Estimates, from a fitted model

Table. ML-estimated lattice parameter a [Å].
hexagonal RbNiDyO3 (No. 174) = 5.370
trigonal Li2Rh2Pt (No. 164) = 3.468
LiBa4Sb3O (I4/mcm) = 8.39
cubic Ta0.9W0.1 (No. 229) = 7.27
tetragonal CaFe1.63Co0.37As2 (No. 139) = 3.943
hexagonal La3Li13B2 (No. 191) = 8.36
cubic ScSi3 (No. 221) = 4.095
Ta0.02Pt0.98 (Fm-3m) = 4.840